At the ML-r2SCAN+rVV10 with HSE06 band edges level, P-3m1 La2O2S(01-11) grown on Pm-3m KHgF3(100) shows a valence offset (film less substrate) of 1.2 eV.